# Estimates from a network trained on simulations for real and hypothetical materials (not first-principles results)

At the ML-r2SCAN meta-GGA level, CuNiRu2Br6Cl6 (space group P21/m) shows a CBM effective mass of 9.0 m_0.
According to ML-r2SCAN meta-GGA, MnPd14Cu (space group P4/mmm) has an E_form of -0.11 eV atom⁻¹.
According to ML-r2SCAN meta-GGA, amorphous (In2O3)0.709(HfO2)0.291 (remark: a learned potential made the glass) has a static dielectric constant ε0 of 17.1.
At the ML-r2SCAN meta-GGA level, CdTaO3 (space group R-3) shows a bulk elastic modulus of 115 GPa.
At the ML-r2SCAN meta-GGA level, a dilute Zr solute in Ir (space group Fm-3m) shows a dissolution energy from the elemental solute of -2.32 eV.
At the ML-r2SCAN on a learned potential's paths level, migration of the Fe vacancy in Sr3Al8Fe7N17 (space group Pmc21) (ion charge: 3, path: the easiest) shows a migration energy ΔEm of 1.90 eV.
According to an ML model of a learned potential, amorphous SiO$_{2}$-La$_{2}$O$_{3}$-TiO$_{2}$-MgO (molar ratio 78.3:5.8:8.5:7.4) has a density ρ of 2.75 g/cm³.
According to ML-r2SCAN meta-GGA, Sr4V4Zn3Pd3 (space group Cm) has an elastic shear modulus of 21.5 GPa.
At the ML-r2SCAN meta-GGA level, amorphous Ge51Ga27W16Ta6 oxide (remark: a learned potential made the glass) shows a static dielectric constant ε0 of 7.7.
According to ML-r2SCAN meta-GGA, the (100) surface plane of ScNiAl3 (space group Pnma) has a vacuum work function of 4.09 eV.
According to ML-r2SCAN meta-GGA, a LaIr2/ZnO(000-1) Schottky contact has an interfacial energy γ of -2.20 J m⁻².
At the ML-r2SCAN+rVV10 level, TaO2(100)/InFeO3(100) [Pnma] (remark: this method failed a lab check) shows a work of separation (WoS) of 2.49 J m⁻².